Task: estimate the ML-r2SCAN+rVV10 result for MgZnCd2Te4 (P1, triclinic).
Answer: longitudinal sound speed 3.47 km/s

Task: estimate the ML-r2SCAN with HSE06 band edges result for the NiB–ZnO(000-1) interface (remark: this method failed a lab check).
Answer: hole barrier 2.53 eV

Task: estimate the ML-r2SCAN meta-GGA result for RhP6Ge (Fmmm, orthorhombic).
Answer: predicted band gap with spin-orbit coupling 0.00 eV

Q: What does ML-r2SCAN meta-GGA give for YRh2Sb (Pnma, orthorhombic)?
A: The reflectance (650 nm) is 52.4 %.

Q: What does ML-r2SCAN+U give for Mn3Nb2O10 (P42/mnm)?
A: The states at Fermi level is 0.125 per eV per atom.

Q: What does ML-r2SCAN meta-GGA give for LaNi4Al8 (I4/mmm, tetragonal) (remark: probably metallic, and in good metals electrons carry most of the heat)?
A: The minimum lattice thermal conductivity is 1.41 W/(m K).

Task: estimate the ML-r2SCAN+rVV10 with HSE06 band edges result for a TaN(10-10) [P-6m2] contact on monoclinic YNbO4(22-1) (remark: this method failed a lab check).
Answer: hole barrier 3.46 eV

Task: estimate the ML-r2SCAN+rVV10 with HSE06 band edges result for Fm-3m Rh(111) on Fm-3m MgS(100) (remark: this method failed a lab check).
Answer: hole barrier 2.67 eV